* BaNbO3(111) (Pm-3m) deposited on Ni3Sn4(001) (C2/m): ML-r²SCAN+rVV10 shortest distance across 2.40 Å
* Ba2OTe(001) (P4/nmm) deposited on SrPd2(100) (Fd-3m): ML-r²SCAN+rVV10 shortest distance across 2.77 Å
* GdSb(100) (Fm-3m) deposited on SnO2(110) (P42/mnm): ML-r²SCAN+rVV10 shortest distance across 2.21 Å
* P21/c NdCuS2(110) on Fd-3m CoAl2O4(110): ML-r²SCAN+rVV10 shortest distance across 2.15 Å
* P212121 BaGeO3(001) on Fm-3m CaSe(100): ML-r²SCAN+rVV10 shortest distance across 2.35 Å
* Cs2PtCl6(110) (Fm-3m) deposited on Bi2Te2S(0001) (R-3m): ML-r²SCAN+rVV10 shortest distance across 3.51 Å
* AuZn(110) (Pm-3m) deposited on Ag(110) (Fm-3m): ML-r²SCAN+rVV10 shortest distance across 2.65 Å
* Ge2Sb2Te5(0001) (P-3m1) deposited on CaO(100) (Fm-3m): ML-r²SCAN+rVV10 shortest distance across 3.37 Å
* Y3TaO7(010) (C2221) deposited on SnO2(110) (P42/mnm): ML-r²SCAN+rVV10 shortest distance across 1.97 Å
* TmTl(110) (Pm-3m) deposited on PtSn(10-11) (P63/mmc): ML-r²SCAN+rVV10 shortest distance across 2.68 Å
* CsH(110) (Fm-3m) deposited on Ca(111) (Fm-3m), fit 2: ML-r²SCAN+rVV10 shortest distance across 2.26 Å
* Na(100) (Im-3m) deposited on Sr2TiO4(001) (I4/mmm): ML-r²SCAN+rVV10 shortest distance across 2.29 Å
* Pm-3n Nb3Pt(100) on I41/a CaZnF4(001): ML-r²SCAN+rVV10 shortest distance across 2.10 Å
* Rh(111) (Fm-3m) deposited on RuGe(100) (P213): ML-r²SCAN+rVV10 shortest distance across 2.42 Å
* Ti3SiC2(0001) (P63/mmc) deposited on ZrRu(111) (Pm-3m): ML-r²SCAN+rVV10 shortest distance across 2.48 Å
* DyCl3(021) (Cmcm) deposited on GeS(001) (Pnma): ML-r²SCAN+rVV10 shortest distance across 3.16 Å
* TiSi2(010) (Cmcm) deposited on InP(111)A (F-43m), fit 2: ML-r²SCAN+rVV10 shortest distance across 2.43 Å
* P63/mmc ScAl3C3(0001) on F-43m ZnS(100): ML-r²SCAN+rVV10 shortest distance across 2.05 Å
* VP(10-10) (P63/mmc) deposited on VTc(100) (Pm-3m): ML-r²SCAN+rVV10 shortest distance across 2.26 Å
* R-3c LaCuO3(10-14) on I41/a NbO2(100): ML-r²SCAN+rVV10 shortest distance across 1.81 Å
* Al2O3(100) (C2/m) deposited on Si(100) (Fd-3m), fit 2: ML-r²SCAN+rVV10 shortest distance across 1.89 Å
* Nb5N6(0001) (P63/mcm) deposited on CdP2(100) (Pna21): ML-r²SCAN+rVV10 shortest distance across 2.46 Å
* TbZn(111) (Pm-3m) deposited on MoTe2(0001) (P63/mmc): ML-r²SCAN+rVV10 shortest distance across 2.94 Å
* BaTiO3(100) (Amm2) deposited on LiPd(10-10) (P-6m2): ML-r²SCAN+rVV10 shortest distance across 1.93 Å
* BeSe(110) (F-43m) deposited on MgF2(110) (P42/mnm): ML-r²SCAN+rVV10 shortest distance across 1.60 Å
* Na(100) (Im-3m) deposited on Mg2Sn(111) (Fm-3m): ML-r²SCAN+rVV10 shortest distance across 3.11 Å
* I4/m Ba2CaWO6(110) on P42/mnm SnO2(100), fit 3: ML-r²SCAN+rVV10 shortest distance across 2.01 Å
* Pm-3m MgAg(100) on Fm-3m BaO(100): ML-r²SCAN+rVV10 shortest distance across 2.05 Å
* Ni2B(211) (I4/mcm) deposited on VS4(11-1) (C2/c): ML-r²SCAN+rVV10 shortest distance across 2.00 Å
* Fm-3m Ag(111) on P21/c Mg3P2O8(011): ML-r²SCAN+rVV10 shortest distance across 2.38 Å
* R-3m NaTmS2(10-14) on P-43n Ag3PO4(110): ML-r²SCAN+rVV10 shortest distance across 2.22 Å
* LaOCl(001) (P4/nmm) deposited on GaP(100) (F-43m), fit 2: ML-r²SCAN+rVV10 shortest distance across 2.71 Å